Approximate values from a learned model (not simulated directly)

Calculations on Sc2ZrRh5Si2 (space group P4/mbm) with ML-r2SCAN meta-GGA yield an Im ε_inter at ħω = 0.75 eV of 33. With ML-r²SCAN+rVV10, we obtain for Zn3GeSb3 (space group R-3) an Im ε_inter at ħω = 0.75 eV of 27. With ML-r2SCAN meta-GGA, we obtain for Tl3Hg4F12 (space group Im-3) an Im ε_inter at ħω = 0.75 eV of 0.39. Calculations on NaMg3Hg2 (space group Pmma) with ML-r2SCAN meta-GGA yield an Im ε_inter at ħω = 0.75 eV of 57.